Machine-learning estimates, not calculations

| Formula | Theory | Remark | Work of separation [J/m²] |
|---|---|---|---|
| Cmcm YSi(010) on I4/mmm Dy2O2Te(101) | estimated r2SCAN+rVV10 | this method failed a lab check: work of separation | 1.38 |
| Pm-3m Sr3BiN(100) covered by P6_3mc AlN(11-20) | estimated r2SCAN+rVV10 | - | 1.48 |
| R-3m RbLaSe2(0001) covered by Pm-3m YAg(111) | estimated r2SCAN+rVV10 | this method failed a lab check: work of separation | 0.33 |
| Bi2O3(−101) (bismite type) covered by Fe(110) | estimated r2SCAN+rVV10 | this method failed a lab check: a work of adhesion's change between two substrates | 1.72 |
| B-terminated ZrB2(0001) (aluminium diboride type) covered by In(101) | estimated r2SCAN+rVV10 | this method has passed no lab check, and failed one on pairs that react | 2.45 |
| Fm-3m MgSe(100) on Ibam SiSe2(010) | estimated r2SCAN+rVV10 | - | 0.21 |
| P-43m Cu3NbS4(100) covered by R-3m Ba2NF(10-14) | estimated r2SCAN+rVV10 | - | 1.39 |
| C222_1 Y3TaO7(110) covered by Pmn2_1 TaIrTe4(001) | estimated r2SCAN+rVV10 | this method failed a lab check: work of separation | 0.46 |
| Cccm SrGa2Te4(110) on P-3m1 TiS2(0001) | estimated r2SCAN+rVV10 | - | 0.31 |
| Pnma Cr3C2(001) covered by R-3m HgIn(01-12) | estimated r2SCAN+rVV10 | - | 2.44 |
| P4/nmm NdSF(001) covered by P6/mmm LaGa2(10-12) | estimated r2SCAN+rVV10 | this method failed a lab check: work of separation | 1.3 |
| I41md TaP(101) on P42/mnm CrO2(100) | estimated r2SCAN+rVV10 | - | 2.41 |
| P4/nmm ThOTe(001) covered by I4/mmm SnF4(001) | estimated r2SCAN+rVV10 | - | 0.6 |
| Fd-3m Lu2Sn2O7(110) on F-43m InP(110) | estimated r2SCAN+rVV10 | - | 0.92 |
| I4/m Ta4N5(100) covered by P6_3/m Ti3Se4(11-20) | estimated r2SCAN+rVV10 | - | 1.36 |
| R-3m Ba3Nb2O8(0001) covered by P4/nmm TaMoN(001) | estimated r2SCAN+rVV10 | this method failed a lab check: work of separation | 0.44 |
| Pn-3m SiC2N4(100) covered by R-3m Pt2Te3(0001) | estimated r2SCAN+rVV10 | this method failed a lab check: work of separation | 0.31 |
| P63/mmc Pr(0001) on Pm-3m PrHg(111) | estimated r2SCAN+rVV10 | - | 1.86 |
| F-43m ZnSe(110) covered by P-6m2 NbN(10-11) | estimated r2SCAN+rVV10 | this method failed a lab check: work of separation | 2.12 |
| Fm-3m CaF2(110) covered by Fd-3m LaRu2(110) | estimated r2SCAN+rVV10 | this method failed a lab check: work of separation | 1.04 |
| TiB(210) (FeB type) covered by Cu(111) | estimated r2SCAN+rVV10 | this method has passed no lab check, and failed one on pairs that react | 3.39 |
| C2/m Ga2O3(100) covered by Fm-3m PbSe(100) | estimated r2SCAN+rVV10 | - | 0.42 |
| P6_3/mmc Ti2GaC(0001) covered by I4/mcm Hf2Ge(211) | estimated r2SCAN+rVV10 | - | 3.97 |
| P-3m1 PtSe2(0001) covered by Fm-3m Al(100) | estimated r2SCAN+rVV10 | - | 0.71 |
| Fd-3m MgAl2O4(100) covered by Cmcm DyCl3(001) | estimated r2SCAN+rVV10 | - | 0.9 |
| P-4m2 AlInP2(100) [zincblende (110)] covered by Fm-3m PtIn2(111) | estimated r2SCAN+rVV10 | this method failed a lab check: work of separation | 1.07 |
| Fm-3m YB12(111) covered by Fm-3m Ag(100) | estimated r2SCAN+rVV10 | - | 2.43 |
| P4_2/mmc PtS(112) covered by I4/mmm TiAl3(112) | estimated r2SCAN+rVV10 | this method failed a lab check: work of separation | 2.68 |
| P4/nmm LaCuOSe(102) covered by Cmce Ba2PdF6(100) | estimated r2SCAN+rVV10 | - | 0.94 |
| Pnma LaAsTe(001) covered by Fm-3m PrN(100) | estimated r2SCAN+rVV10 | - | 0.81 |
| P-43m Cu3TaSe4(100) covered by Pmc2_1 InGaN2(100) [wurtzite (11-20)] | estimated r2SCAN+rVV10 | - | 1.19 |
| P6_3/mmc Mg(0001) covered by Pm-3m BaMoO3(110) | estimated r2SCAN+rVV10 | - | 1.29 |